Estimates, from a fitted model

For each compound: ML-estimated volume per atom [Å³]; ML-estimated shear modulus μ [GPa]; ML-estimated highest optical phonon frequency [cm⁻¹]; ML-estimated temperature of fusion [K]; ML-estimated thermal conductivity [W/(m K)]
ZnH2 | 11.1 15.6 1785 420 5.01
NdSiPt2 | 18.6 49.5 322 1900 12.7
Ba2SnScO6 | 14.1 96 725 2400 5.9
Cs2LiCaC6N6 | 21 7.5 2059 600 1.57
La0.98Ce0.02Si2 (I4_1/amd, tetragonal) | 21 42.6 424 1800 25.2
Rb2CI6 | 41 4.28 590 590 0.499
CrTb3Te6 | 28 28.2 196 1500 0.81
Pd2Al8Ga | 16.5 47.5 359 1000 38.2
Cs0.5Tl1.5CoSiO4 | 17.2 22.1 984 1200 1.25
PrAuSi | 22 43.3 293 1700 7.8
Ga13CoSm4 | 19.0 49.1 250 1200 23.3
AgTi2O4 | 11.9 46.3 739 1700 2.41
TbH6BrO11S2 | 11.7 16.0 2866 680 1.25
Na2NiW2O8 | 11.9 44.0 919 1400 2.48
Mg0.64Er0.36F2.36 (Fm-3m, cubic) | 12.5 45.8 571 1400 4.04
As2C2CaO6Rb8 (P-1) | 25 11.0 1380 960 0.76